Machine-learning estimates, not calculations

Crystal  Theory  Remark  Result
R-3 CaSnO3(0001) on Fdd2 PtF4(100)  estimated r²SCAN+rVV10  -  work of interfacial separation 1.1 J m⁻²
Pnma SrCO3(101) on Fm-3m BaSe(100)  estimated r²SCAN+rVV10  -  work of interfacial separation 0.4 J m⁻²
CaZnF4(001) on SeO2(100)  estimated r²SCAN+rVV10  -  work of interfacial separation 0.5 J m⁻²
InBi(001) on Ge2As2Te5(0001)  estimated r²SCAN+rVV10  this method failed a lab check: work of separation  work of interfacial separation 0.3 J m⁻²
P-6m2 WN(0001) on Pm-3m CuAu3(111)  estimated r²SCAN+rVV10  -  work of interfacial separation 4.3 J m⁻²
Pt(110) on YFeO3(001)  estimated r²SCAN+rVV10  this method failed a lab check: work of separation  work of interfacial separation 2.3 J m⁻²
P63/mmc RhTe(10-10) on Fm-3m Mg2Sn(110)  estimated r²SCAN+rVV10  this method failed a lab check: work of separation  work of interfacial separation 0.9 J m⁻²
BaPdS2(110) on RbDyO2(10-14)  estimated r²SCAN+rVV10  -  work of interfacial separation 0.6 J m⁻²
Fm-3m Pd(110) on P-6m2 ZrTe(11-20)  estimated r²SCAN+rVV10  -  work of interfacial separation 3.4 J m⁻²
FePd(001) on LiPd(10-10)  estimated r²SCAN+rVV10  -  work of interfacial separation 3.5 J m⁻²
BaSnO3(110) on BiSe2(100)  estimated r²SCAN+rVV10  -  work of interfacial separation 1.4 J m⁻²
Zr2InN(0001) on WC(10-10)  estimated r²SCAN+rVV10  -  work of interfacial separation 5.6 J m⁻²
Cu2GeTe3(101) on CuAu(101)  estimated r²SCAN+rVV10  -  work of interfacial separation 1.4 J m⁻²
N-terminated antiperovskite-type Ti3AlN(111)–Mg(0001) interface  estimated r²SCAN+rVV10  this method has passed no lab check, and failed one on pairs that react  work of separation (WoS) 1.9 J m⁻²
Pm-3m NiAl(110) on F-43m GaP(110)  estimated r²SCAN+rVV10  this method failed a lab check: work of separation  work of interfacial separation 1.5 J m⁻²
P63/mmc Be(0001) on P4/mmm TaRu(101)  estimated r²SCAN+rVV10  -  work of interfacial separation 4.3 J m⁻²